A fitted model's guesses for real and hypothetical materials (not first-principles results).

Calculations on BeS (beryllium sulphide) in P63mc with ML-r2SCAN shifted to the HSE06 gap with spin–orbit coupling yield a birefringence at long wavelengths of 0.0118.
With ML-r2SCAN shifted to the HSE06 gap, we obtain for K2NaInMo3O12 in P21 a birefringence at long wavelengths of 0.0211.
Calculations on Te12H6F6N2O in C2/c with ML-r2SCAN+rVV10 shifted to the HSE06 gap yield a birefringence at long wavelengths of 0.56.
Calculations on NH4Ni4(NH3)(PO4)3 in P-1 with ML-r2SCAN shifted to the HSE06 gap yield a birefringence at long wavelengths of 0.0242.
With ML-r2SCAN+rVV10 shifted to the HSE06 gap, we obtain for U(BH4)4 in Cmcm a birefringence at long wavelengths of 0.042.
With ML-r2SCAN+rVV10 shifted to the HSE06 gap, we obtain for the rubidium potassium thorium bromide RbKThBr6 in P-31c a birefringence at long wavelengths of 0.0088.
Calculations on Mg5As3H in P63/mcm with ML-r2SCAN shifted to the HSE06 gap yield a birefringence at long wavelengths of 0.092.
With ML-r2SCAN+rVV10 shifted to the HSE06 gap, we obtain for C5H6AgNO3 in P21 a birefringence at long wavelengths of 0.118.
Calculations on MgSi3O5 in Immm with ML-r2SCAN shifted to the HSE06 gap yield a birefringence at long wavelengths of 0.077.
Calculations on AcSeCl in Pnma with ML-r2SCAN+rVV10 shifted to the HSE06 gap yield a birefringence at long wavelengths of 0.048.
With ML-r2SCAN+rVV10 shifted to the HSE06 gap, we obtain for Rb2NaSAs2 in Ibam a birefringence at long wavelengths of 0.65.
Calculations on CsTa2(As3O10)(AsO4)2 in P-1 with ML-r2SCAN shifted to the HSE06 gap yield a birefringence at long wavelengths of 0.030.
Calculations on the thallium potassium magnesium selenide TlKMg2Se4 in I-42m with ML-r2SCAN shifted to the HSE06 gap yield a birefringence at long wavelengths of 0.077.
With ML-r2SCAN+rVV10 shifted to the HSE06 gap, we obtain for the beryllium aluminum telluride BeAl2Te4 in I-4 a birefringence at long wavelengths of 0.0115.
With ML-r2SCAN+rVV10 shifted to the HSE06 gap, we obtain for the cesium silver tin telluride Cs6Ag2SnTe9 in Pnma a birefringence at long wavelengths of 0.38.
With ML-r2SCAN+rVV10 shifted to the HSE06 gap, we obtain for C15H12BrClF2O3 in Cc a birefringence at long wavelengths of 0.216.
Calculations on C12H6B18ORb2 in C2/c with ML-r2SCAN+rVV10 shifted to the HSE06 gap yield a birefringence at long wavelengths of 0.44.
With ML-r2SCAN+rVV10 shifted to the HSE06 gap, we obtain for the lithium lanthanum arsenide Li6LaAs3 in R-3m a birefringence at long wavelengths of 0.093.
With ML-r2SCAN+rVV10 shifted to the HSE06 gap, we obtain for O5H2I4N2 in P21/c a birefringence at long wavelengths of 0.32.
Calculations on Sr4Mn3O9 in P321 with ML-r2SCAN+U shifted to the HSE06 gap yield a birefringence at long wavelengths of 0.158.
Calculations on the sodium hafnium fluoride NaHfF5 in C2/c with ML-r2SCAN shifted to the HSE06 gap yield a birefringence at long wavelengths of 0.0261.
With ML-r2SCAN+rVV10 shifted to the HSE06 gap, we obtain for Gd3Y2Pu5H10I20 in P21212 a birefringence at long wavelengths of 0.044.
With ML-r2SCAN shifted to the HSE06 gap with spin–orbit coupling, we obtain for the rubidium bismuth chloride Rb3Bi2Cl9 in Pcca a birefringence at long wavelengths of 0.0140.
With ML-r2SCAN+U+rVV10 shifted to the HSE06 gap, we obtain for Ga2O3(OH)2 in C2/m a birefringence at long wavelengths of 0.075.